Estimates, from a fitted model

For each compound: ML-estimated band gap [electronvolts]; ML-estimated volume per atom [Å³]; ML-estimated Debye temperature [kelvins]
Fe2Ag6SnS8 = 1.0, 22, 200
Fe3.88Al0.12O5 = 0.9, 10.1, 500
Rb2TiI6 = 1.0, 41, 110
P-3m1 Fe2CBr2 = 2.0, 19.1, 190
Sr8Co6S19 = 1.0, 22, 280
Tl0.08Cs1.92SnI4Br2 = 1.5, 42, 100
I-4 Cu1.85Zn0.66Cd0.44Sn0.99Ge0.01S4.1 = 1.4, 21, 290
Ag0.0366BCu1.7934Fe0.77Mn0.4O5 = 1.6, 10.3, 460